Neural-network predictions for materials that may not exist:

Crystal	Symmetry	Functional	Remark	Result
RbCdHfF7	Cmcm	ML-r2SCAN	-	CBM effective mass 0.6 mₑ
R-3 CaSnF6(01-12) on P-4m2 Ga2AsP(100) [zincblende (110)]	-	ML-r2SCAN+rVV10	this method failed a lab check	ideal work of separation (W_sep) 0.5 J m-2